Mg4Ti4BeZn3O16 (P-1)
functional: ML-DFT-r2SCAN
predicted band gap: 3.34 eV

Ru(0001) bonded to KBr(110)
functional: ML-r2SCAN+rVV10 with HSE06 band edges
electron barrier: 2.08 eV

glassy Se0.78Ge0.15Ga0.07
functional: an ML model of a learned potential
density: 4.10 g/cm³

orthorhombic BeNd2O4 (Pna21, No. 33)
functional: ML-DFT-r2SCAN
bulk modulus: 140 GPa

YGa6/Si(001), with P segregation
functional: ML-r2SCAN with HSE06 band edges
remark: this method failed a lab check
electron barrier: 0.18 eV

orthorhombic NiTb3Ge2 (Pnma, No. 62), (101)-oriented surface
functional: ML-DFT-r2SCAN
surface energy: 1.13 J/m2

CuGa (Pm-3m), (111) surface
functional: ML-DFT-r2SCAN
surface energy: 0.70 J/m2

HfAg/a-HfO2 interface, with 2 O/nm² at the interface
functional: ML-DFT-r2SCAN
remark: a learned potential made the glass; this method failed a lab check
effective work function: 3.61 eV